Surrogate-model predictions

1. I4mm Pb2ZrTiO6(100) [perovskite (110)] on Pm-3m CsPbBr3(110): ML-estimated r2SCAN+rVV10 work of separation W_sep 0.9 J/m²
2. Nb2GaC(10-10) [P63/mmc] grown on BaZnOS(110) [Cmcm]: ML-estimated r2SCAN+rVV10 (remark: this method failed a lab check: work of separation) work of separation W_sep 1.9 J/m²
3. CoPt(001) [P4/mmm] grown on Bi2Se3O10(110) [C2/c]: ML-estimated r2SCAN+rVV10 (remark: this method failed a lab check: work of separation) work of separation W_sep 2.1 J/m²
4. Tl(0001) [P63/mmc] grown on AlP(110) [F-43m]: ML-estimated r2SCAN+rVV10 (remark: this method failed a lab check: work of separation) work of separation W_sep 0.5 J/m²
5. Pnma Sr3SiO(100) on R-3c AlF3(11-20): ML-estimated r2SCAN+rVV10 work of separation W_sep 0.8 J/m²
6. Ti3InN(111) [Pm-3m] grown on PrMg2(111) [Fd-3m]: ML-estimated r2SCAN+rVV10 work of separation W_sep 2.6 J/m²
7. V2AlC(10-10) [P63/mmc] grown on V(110) [Im-3m]: ML-estimated r2SCAN+rVV10 work of separation W_sep 4.2 J/m²
8. Pbcn Mo2C(101) on I4/mmm Pr2O2Te(101): ML-estimated r2SCAN+rVV10 (remark: this method failed a lab check: work of separation) work of separation W_sep 1.8 J/m²
9. interface between Ir(001) and Ti-terminated CaTiO3(010): ML-estimated r2SCAN+rVV10 (remark: this method failed a lab check: a work of adhesion's change between two substrates) work of separation W_sep 2.1 J/m²
10. HfB2(10-11) [P6/mmm] grown on PrH2(110) [Fm-3m]: ML-estimated r2SCAN+rVV10 work of separation W_sep 1.7 J/m²
11. YSi2(10-11) [P6/mmm] grown on Ni2In3(0001) [P-3m1]: ML-estimated r2SCAN+rVV10 work of separation W_sep 1.7 J/m²
12. La(111) on TaN-ended Ta2N(10−11) (ε-Fe2N structure): ML-estimated r2SCAN+rVV10 (remark: this method has passed no lab check, and failed one on pairs that react) work of separation W_sep 2.7 J/m²
13. CoSi2(110) [Fm-3m] grown on BiAlO3(11-20) [R3c]: ML-estimated r2SCAN+rVV10 (remark: this method failed a lab check: work of separation) work of separation W_sep 2.4 J/m²
14. Pm(0001) [P63/mmc] grown on MgAu(110) [Pm-3m]: ML-estimated r2SCAN+rVV10 work of separation W_sep 2.2 J/m²
15. Na(110) [Im-3m] grown on CuInS2(110) [I-42d]: ML-estimated r2SCAN+rVV10 (remark: this method failed a lab check: work of separation) work of separation W_sep 1.3 J/m²
16. CaTiO3(010) [Pnma] grown on AlGa3N4(010) [Cm] [wurtzite (11-20)]: ML-estimated r2SCAN+rVV10 work of separation W_sep 2.6 J/m²